# Machine-learning estimates for possibly hypothetical materials

We ran ML-r2SCAN+rVV10 with HSE06 band edges on cubic Fe(100) on orthorhombic Sr$_{2}$In$_{2}$O$_{5}$(100) (remark: this method failed a lab check) and found that its electron barrier height is 0.54 eV. We ran ML-r2SCAN with HSE06 band edges on H vacancy in C6H6 (P4332) (in the growth that favours it most) (remark: further charges may be stable) and found that its E$_{form}$ (E$_{F}$ at midgap) is 2.04 eV.